Machine-learning estimates, not calculations

When F on O's site next to Nb on Hf's site in monoclinic HfO2 (space group P21/c) is calculated with ML-predicted HSE06, the E$_{bind}$ (F$_\text{O}^{•}$ + Nb$_\text{Hf}^{×}$ -> (F$_\text{O}$–Nb$_\text{Hf}$)$^{•}$, positive = bound) is 0.04 eV.
When a pair made of P incorporated on the Zn sublattice and H at an interstitial site in wurtzite zinc oxide is calculated with ML-predicted HSE06 (remark: shallow levels aren't counted), the transition level (4+/2+) above E$_{v}$ is 1.18 eV.